Machine-learning estimates, not calculations

* monoclinic hafnium oxide, Ta(Hf)-Nb(Hf): ML-hybrid DFT (HSE06) (remark: shallow levels aren't counted) (0/-1) acceptor level above the valence band 4.75 eV